Surrogate-model predictions

1. tetragonal MnIr(110)/hexagonal cadmium selenide (10-10) interface: surrogate r2SCAN+rVV10 (remark: this method failed a lab check: work of separation) work of interfacial separation 1.65 J m-2
2. orthorhombic red lead (110)/orthorhombic K2PtS2(011) interface: surrogate r2SCAN+rVV10 work of interfacial separation 0.78 J m-2
3. Fm-3m PrH2(111) on R-3m Bi4Se3(0001): surrogate r2SCAN+rVV10 work of interfacial separation 1.18 J m-2
4. MAX-phase Ti2AlN(0001)/cubic aluminum antimonide (111)B interface: surrogate r2SCAN+rVV10 (remark: this method failed a lab check: work of separation) work of interfacial separation 3.32 J m-2
5. Pnnm Zr2Se(010) on Pmn21 Cu2CdSiS4(010): surrogate r2SCAN+rVV10 (remark: this method failed a lab check: work of separation) work of interfacial separation 1.89 J m-2
6. lanthanum(001)/nickel disilicide (111): surrogate r2SCAN+rVV10 (remark: this method has passed no lab check, and failed one on pairs that react) work of separation (WoS) 2.95 J m-2
7. Pnma Fe3C(110) on R-3m RbYS2(10-14): surrogate r2SCAN+rVV10 (remark: this method failed a lab check: work of separation) work of interfacial separation 1.18 J m-2
8. Cmcm InBr(010) on I4/mmm Ca4Bi2O(001): surrogate r2SCAN+rVV10 work of interfacial separation 0.63 J m-2
9. tetragonal Zr3Te(110)/B2 PrMg(110) interface: surrogate r2SCAN+rVV10 work of interfacial separation 2.31 J m-2
10. tetragonal Ta4N5(001)/cubic holmium monotelluride (100) interface: surrogate r2SCAN+rVV10 work of interfacial separation 1.71 J m-2
11. cubic niobium-germanium(100)/cubic HfRu(100) interface: surrogate r2SCAN+rVV10 work of interfacial separation 5.09 J m-2
12. tetragonal ditantalum boride (101)/rock-salt indium monotelluride (111) interface: surrogate r2SCAN+rVV10 work of interfacial separation 2.48 J m-2
13. C2/c Ta6S(100) on Im-3m Ta(110): surrogate r2SCAN+rVV10 work of interfacial separation 4.31 J m-2
14. PbFCl-type neodymium oxychloride (001)/tetragonal Ba3In2O6(001) interface: surrogate r2SCAN+rVV10 work of interfacial separation 0.56 J m-2
15. I41/a CaZnF4(001) on P-43m Cu3TaS4(110): surrogate r2SCAN+rVV10 work of interfacial separation 0.52 J m-2
16. trigonal BaMg2P2(0001)/scheelite-type SrZnF4(112) interface: surrogate r2SCAN+rVV10 work of interfacial separation 0.87 J m-2
17. cubic erbium antimonide (100)/half-Heusler DyNiSb(110) interface: surrogate r2SCAN+rVV10 (remark: this method failed a lab check: work of separation) work of interfacial separation 1.5 J m-2
18. P63/mmc RhTe(10-10) on I41/amd Mo2N(001): surrogate r2SCAN+rVV10 work of interfacial separation 1.75 J m-2
19. orthorhombic strontium hydride (001)/cubic tin telluride (100) interface: surrogate r2SCAN+rVV10 work of interfacial separation 0.51 J m-2
20. body-centered tetragonal indium(101)/β′-TaRu(111) interface: surrogate r2SCAN+rVV10 work of interfacial separation 3.14 J m-2
21. hcp osmium(10-10)/monoclinic Nb6C5(021) interface: surrogate r2SCAN+rVV10 work of interfacial separation 4.18 J m-2
22. tetragonal tungsten disilicide (001)/PbFCl-type barium hydride chloride (001) interface: surrogate r2SCAN+rVV10 (remark: this method failed a lab check: work of separation) work of interfacial separation 0.46 J m-2
23. Fm-3m Co(100) on Pnma NaMgF3(101): surrogate r2SCAN+rVV10 (remark: this method failed a lab check: work of separation) work of interfacial separation 0.5 J m-2
24. Pnma TiB(210) on P63cm GdInO3(10-10): surrogate r2SCAN+rVV10 (remark: this method failed a lab check: work of separation) work of interfacial separation 2.38 J m-2